ML estimates for known or invented materials (not simulated directly):

SFePd2 (P4/mmm, #123) | ML-r2SCAN | intrinsic resistivity at 300 K: 46.0 micro-ohm cm
Ti4SnTe8 (R-3m) | ML-r2SCAN | intrinsic resistivity at 300 K: 159 micro-ohm cm
CaYAgZn (P4mm) | ML-PBEsol+SOC | intrinsic resistivity at 300 K: 27.8 micro-ohm cm
CaNi2GeZn2 (Cmmm, #65) | ML-r2SCAN | intrinsic resistivity at 300 K: 17.2 micro-ohm cm
Al3Fe4Si (Im-3m, #229) | ML-PBEsol | intrinsic resistivity at 300 K: 20.9 micro-ohm cm
Gd6TiB14W (Cmcm, #63) | ML-r2SCAN | intrinsic resistivity at 300 K: 50 micro-ohm cm
ZnCuRhMg (Pmmm, #47) | ML-PBEsol | intrinsic resistivity at 300 K: 5.4 micro-ohm cm
In2Ga2Eu (I4/mmm, #139) | ML-PBEsol | intrinsic resistivity at 300 K: 23.8 micro-ohm cm
La3TePt3C2Se2 (P1, #1) | ML-r2SCAN | intrinsic resistivity at 300 K: 89 micro-ohm cm
Ca5Ir3 (I4/mcm) | ML-r2SCAN | intrinsic resistivity at 300 K: 52 micro-ohm cm
KZr2CO2 (P-3m1) | ML-r2SCAN | intrinsic resistivity at 300 K: 33.1 micro-ohm cm
W2Zr2C3 (C2/m, #12) | ML-r2SCAN | intrinsic resistivity at 300 K: 28.1 micro-ohm cm
Pt5Ir (C2/m, #12) | ML-r2SCAN | intrinsic resistivity at 300 K: 14.8 micro-ohm cm
Al13Ni3 (P6_3/mcm, #193) | ML-r2SCAN | intrinsic resistivity at 300 K: 18.5 micro-ohm cm
RuCeC2 (P3m1, #156) | ML-PBEsol | intrinsic resistivity at 300 K: 105 micro-ohm cm
Ba8Al4Zn3N (I41md) | ML-r2SCAN | intrinsic resistivity at 300 K: 183 micro-ohm cm
GaRuMg2 (Fm-3m, #225) | ML-r2SCAN | intrinsic resistivity at 300 K: 16.1 micro-ohm cm
YTe3C2 (P6/mmm, #191) | ML-r2SCAN | intrinsic resistivity at 300 K: 60 micro-ohm cm
AgZr3C (P2_1, #4) | ML-PBEsol | intrinsic resistivity at 300 K: 102 micro-ohm cm
NiNbAs (Pnma, #62) | ML-r2SCAN | intrinsic resistivity at 300 K: 35.1 micro-ohm cm
AuYbSb (P6_3mc, #186) | ML-PBEsol+SOC | intrinsic resistivity at 300 K: 71 micro-ohm cm
BiMn2Te2 (P6_3/mmc, #194) | ML-PBEsol+SOC | intrinsic resistivity at 300 K: 64 micro-ohm cm
SnMg2Li (Fm-3m, #225) | ML-r2SCAN | intrinsic resistivity at 300 K: 16.7 micro-ohm cm
PtZnSbO6 (P-31c, #163) | ML-PBEsol | intrinsic resistivity at 300 K: 87 micro-ohm cm